{"compound": "carbon in tungsten at 600 K", "method": "ML-DFT-r2SCAN", "GB segregation free energy [eV]": -2.8}
{"compound": "Fm-3m CaO(100) on F-43m AlAs(110), fit 2", "method": "ML-r²SCAN+rVV10", "remark": "this method failed a lab check", "work of separation per unit area [J/m²]": 0.7}
{"compound": "AlP0.125As0.875–GaP heterointerface (substrate: GaAs(001))", "method": "ML-HSE06 + spin-orbit coupling", "remark": "this method failed a lab check", "conduction band lineup (second layer measured from the first layer) [eV]": 0.0}
{"compound": "amorphous Si44Ta27Al23Bi6 oxide", "method": "ML-r²SCAN+rVV10", "remark": "a learned potential made the glass", "E_form [eV/atom]": -2.9}
{"compound": "SrGaIrO6", "space_group": "P312", "system": "(0001) surface", "method": "ML-DFT-r2SCAN", "surface energy σ [J/m²]": 0.8}
{"compound": "Zr3TiO", "space_group": "Pm-3m", "system": "(221) surface", "method": "ML-r²SCAN+rVV10", "surface energy σ [J/m²]": 2.1}
{"compound": "K0.5Na0.5TaO3/YGa0.5In0.5O3 on SrTiO3(001)", "method": "an ML model of a dielectric-dependent hybrid + spin-orbit coupling", "remark": "this method failed a lab check", "conduction band lineup (second layer measured from the first layer) [eV]": 1.6}
{"compound": "Cs2 F24 Fr1 Hg6 Rb3", "space_group": "I-4, no. 82", "method": "ML-DFT-HSE06", "predicted E_gap [eV]": 1.0}
{"compound": "ordered Cs0.5K0.5RaZrNbO6", "space_group": "P-4m2, no. 115", "method": "ML-DFT-HSE06", "predicted E_gap [eV]": 3.5}
{"compound": "amorphous SiO2/HfO2 with a mixed-oxide dipole layer (75% Dy, 25% Ti)", "method": "ML-DFT-r2SCAN", "remark": "a learned potential made the glass; this method failed a lab check; the HfO2 is largely crystalline", "change in threshold voltage [V]": -0.28}
{"compound": "O4 Sn3", "space_group": "P2_1/c, no. 14", "system": "F at the O position", "method": "ML-DFT-HSE06", "remark": "further charges may be stable", "(+1/0) level relative to the valence band maximum [eV]": 2.2}
{"compound": "Cd1 Cs1 O9 P3", "space_group": "Pnma, no. 62", "system": "Zn at the Cd position", "method": "ML-DFT-HSE06", "remark": "further charges may be stable", "acceptor ionization energy (0/−1) [eV]": 5.7}